ML-r²SCAN with HSE06's shift predicts that a-ZrO2-TiO2-La2O3 (27.7 mol% TiO2 and 2.6 mol% La2O3, balance ZrO2) (remark: a learned potential made the glass; this method failed a lab check) has a predicted E_Tauc of 4.41 eV.

ML-r²SCAN with HSE06 band edges predicts that the interface between AuSb2 and GaAs(110) (remark: this method failed a lab check) has a Φ_Bn of 0.77 eV.

ML-r²SCAN+rVV10 gives ZnScInS3 [Cmcm] a Tr(κ_L)/3 of the isotopically pure material at 300 K (BTE, r2SCAN functional) of 1.20 W/mK.

ML-r2SCAN meta-GGA predicts that the interface between NiP and GaAs(001) has an interfacial energy γ of 1.19 J/m^2.

ML-r2SCAN meta-GGA gives the scandium gallium nitride Sc2GaN3 [No. 6] a predicted band gap of 1.31 eV.

ML-r²SCAN with HSE06's shift gives a-Se54Sb21Ge19S6 (remark: a learned potential made the glass; this method failed a lab check) a predicted E_Tauc of 1.52 eV.

ML-r²SCAN+rVV10 with HSE06 band edges gives NiSb2(010) [Pnnm] on LaAlO3(01-12) [R-3c] (remark: this method failed a lab check) a Φ_Bn of 2.49 eV.

ML-r2SCAN meta-GGA gives the vanadium zinc nitride VZnN [No. 139] a formation energy of -0.69 eV/atom.

ML-r2SCAN meta-GGA gives the titanium molybdenum carbide Ti4MoC4 [No. 87] an intrinsic resistivity at 300 K of 31.7 μΩ cm.

ML-r2SCAN meta-GGA predicts that the silver zirconium ruthenium hydride AgZrRu2H6 [No. 160] has a bulk elastic modulus of 157 GPa.

ML-r2SCAN meta-GGA gives the interface between CuAl and AlGaAs2(110) an interfacial energy γ of 1.11 J/m^2.

an ML model of a dielectric-dependent hybrid+SOC predicts that the β-(AlxGa1−x)2O3 (x = 0.375)/β-AlxIn1−xGaO3 (x = 0.75) heterojunction grown on β-Al1.25Ga0.75O3(001) (remark: this method failed a lab check) has a valence band step from β-Al0.75In0.25GaO3 to β-Al0.75Ga1.25O3 of -0.09 eV.

ML-r²SCAN+rVV10 with HSE06 band edges predicts that an InGaSb2(100) [P-4m2] [zincblende (110)]/ZnSiN2(100) [Pna2_1] stack, coincidence cell 2 has a valence band step from ZnSiN2 to InGaSb2 of 2.27 eV.

ML-r²SCAN+rVV10 predicts that the lithium strontium aluminum antimonide LiSrAlSb2 [No. 8] (remark: without LO-TO splitting) has a maximum zone-center phonon frequency (no LO-TO splitting) of 382 cm⁻¹.

ML-r2SCAN meta-GGA gives CaPt2Sb [Fm-3m] a predicted band gap of 0.00 eV.

ML-r2SCAN meta-GGA predicts that CaB4Se7 [No. 31] (remark: without LO-TO splitting) has a maximum zone-center phonon frequency (no LO-TO splitting) of 687 cm⁻¹.

ML-r2SCAN meta-GGA gives Sc2Cu4ZnAu3 intermetallic [No. 99] a predicted band gap of 0.00 eV.

ML-r2SCAN meta-GGA predicts that the interface between Ag and β-Ga2O3(010) has an interfacial energy γ of 1.97 J/m^2.

ML-HSE06 hybrid DFT gives Li4NbTl2As3O13 [No. 119] an optical permittivity ε_opt of 3.36.

ML-r²SCAN+rVV10 on a learned potential's paths gives selenium hopping between interstitial positions in tantalum niobium selenide Ta9Nb3Se8 [No. 88] (ion charge: -2, path: the easiest) a migration energy of 1.16 eV.

ML-HSE06 hybrid DFT gives amorphous Si58Al36Y6 oxide (remark: a learned potential made the glass) a predicted band gap E_g including band-tail states of 5.80 eV.

ML-HSE06+SOC gives the InAs/Al0.1875Ga0.8125As0.8125Sb0.1875 heterojunction grown on InAs(001) (remark: this method failed a lab check) a valence band step from Al0.1875Ga0.8125As0.8125Sb0.1875 to InAs of -0.32 eV.

ML-r²SCAN+U and HSE06 predicts that LaPtTaO6 [P312] has an ε(0) of 19.1.

ML-r²SCAN with HSE06's shift gives a-WO3-SiO2-La2O3 (23.5 mol% SiO2 and 7 mol% La2O3, balance WO3) (remark: a learned potential made the glass; this method failed a lab check) a predicted E_Tauc of 4.28 eV.

ML-r²SCAN+U gives Hf24ZrSi7O64(110) [No. 111] a surface energy per unit area of 1.68 J/m^2.

ML-r2SCAN meta-GGA predicts that (Nb,Tb)O_x-inserted amorphous SiO2/HfO2 (inserted cations: 50% Nb, 50% Tb) (remark: a learned potential made the glass; this method failed a lab check; the HfO2 is largely crystalline) has a threshold-voltage change (ΔV_TH) of -0.189 V.

ML-r²SCAN+rVV10 with HSE06 band edges gives F on S's site in Ga2TeS2 [Cc] (in the growth that favours it most) (remark: further charges may be stable) an E_form (E_F at midgap) of 1.10 eV.

ML-r2SCAN meta-GGA predicts that the platinum gold molybdenum oxide PtAu2MoO6 [No. 5] has a predicted band gap of 0.51 eV.

ML-r2SCAN meta-GGA gives Ba2CaPd2 intermetallic [No. 127] an elastic shear modulus of 14.7 GPa.

ML-r²SCAN+rVV10 gives BiSbO4(114) [No. 88] a surface energy per unit area of 1.01 J/m^2.

ML-r2SCAN meta-GGA gives the (100) facet of aluminum tungsten oxide Al2WO6 [No. 136] (from the bulk band edges) an ionization energy of 8.40 eV.

ML-r²SCAN+rVV10 predicts that KNaAg4V2O8 [P-1] has an electron effective mass of 1.18 m_e.